Rough figures, taken from calculations and perturbed at random

hexagonal La2O3, N atom occupying an O site beside Hf replacing a La atom | approximate HSE06 (remark: a level of Hf_La(0) may be missing) | neutral complex dissociation energy: 2.82 eV
GaAs (F-43m), Zr(Ga) diffusing via V(Ga) [-2], zinc-blende | approximate r2SCAN | migration enthalpy (in all three dimensions): 1.7 eV
silicon, Te atom occupying a Si site | approximate HSE06 | energy of the +1/0 transition above the valence band top: 0.76 eV
3C-SiC (F-43m), Be replacing a Si atom | approximate HSE06 | 0/-1 charge-state transition energy above the VBM: 0.33 eV
ZrSiO4 (I41/amd), single Zr vacancy adjacent to one H atom in an interstitial position | approximate HSE06 (remark: the host may rearrange around v_Zr–H_i(0); the host may rearrange around v_Zr(0)) | binding energy of the neutral pair: 6.71 eV
CoSi2, Zn_Co + V_Co complex, fluorite-type | approximate r2SCAN | migration energy (in all three dimensions): 2.85 eV
2H-WSe2 (P63/mmc), Cl_Se-Cl_Se complex | approximate HSE06 (remark: Cl_Se–Cl_Se(+2) has its parts in two layers) | complex binding energy with E_F at mid-gap: -0.13 eV
monoclinic HfO2, N on O's site next to Si on Hf's site | approximate HSE06 | position of the +3/+2 level above the VBM: 2.25 eV
cassiterite (SnO2), substitutional antimony on the tin sublattice next to the tin vacancy | approximate HSE06 (remark: the host may rearrange around Sb_Sn–v_Sn(0); Sb_Sn–v_Sn can rearrange into a lower defect; v_Sn(0) can rearrange into a lower defect; the host may rearrange around v_Sn(0); v_Sn can rearrange into a lower defect) | binding energy in the neutral charge state: 1.88 eV
bixbyite Y2O3, vacant O site | approximate HSE06 | +1/0 level, VBM-referenced: 4.68 eV
corundum (Al2O3), Cl_O substitution paired with substitutional N on the O sublattice | approximate HSE06 (remark: Cl_O–N_O(+4) may not be converged; the host may rearrange around Cl_O–N_O(+4)) | thermodynamic +4/+2 level above the valence band: 0.66 eV
monoclinic Ga2O3, Ga monovacancy next to N substituting for O | approximate HSE06 (remark: N_O–v_Ga(+1) can rearrange into a lower defect; N_O–v_Ga can rearrange into a lower defect) | +1/-3 thermodynamic level (from VBM): 3.07 eV
Co (P63/mmc), mobile interstitial N, hcp | approximate r2SCAN | kinetic barrier to long-range diffusion (within the (0 0 1) plane): 0.96 eV
HfZrO4 (Pc), Ti replacing a Hf atom paired with substitutional Y on the Zr sublattice, an ordered alloy | approximate HSE06 | fixed-charge binding energy (q = -2): -0.11 eV
hexagonal GaN, complex of an extra, interstitial N atom and an extra, interstitial N atom | approximate HSE06 | binding energy of the pair in charge state +2: 1.77 eV
zinc-blende ZnSe (F-43m), V_Zn vacancy beside Li replacing a Zn atom | approximate HSE06 (remark: Li_Zn–v_Zn can rearrange into a lower defect) | binding energy (positive if they attract) (Li_Zn(-1) + v_Zn(-1) → Li_Zn–v_Zn(-2)): 0.1 eV
wurtzite AlN (P63mc), substitutional Si on the Al sublattice beside substitutional B on the Al sublattice | approximate HSE06 | thermodynamic 0/-1 level above the valence band: 5.57 eV
diamond-cubic Ge, single Bi atom replacing Ge adjacent to O at an interstitial site | approximate HSE06 (remark: the host may rearrange around Bi_Ge–O_i(-1)) | pair binding energy (Bi_Ge(+1) + O_i(0) + 2 e⁻ → Bi_Ge–O_i(-1)): 0.02 eV
rutile TiO2, substitutional S on the O sublattice diffusing with a O vacancy in charge state +2 | approximate r2SCAN | hopping barrier for long-range diffusion (within the (0 0 1) plane): 1.27 eV
Al (Fm-3m), vacancy-mediated ruthenium diffusion, fcc, on Al's site, paired with a vacancy of Al | approximate r2SCAN | diffusion barrier (in all three dimensions): 2.22 eV
2H-WS2 (P63/mmc), vacancy on the W site | approximate HSE06 | transition level above valence band (0/-1): 0.19 eV
rutile GeO2, Si_Ge-V_O complex | approximate HSE06 | E_B (neutral): 0.32 eV
bixbyite In2O3, missing oxygen atom beside magnesium at an indium site | approximate HSE06 | defect-pair binding energy for Mg_In(0) + v_O(+2) → Mg_In–v_O(+2): 0.47 eV
zinc-blende GaP, Zn replacing a Ga atom paired with Zn replacing a Ga atom | approximate HSE06 | E_C − ε(0/-1): 2.27 eV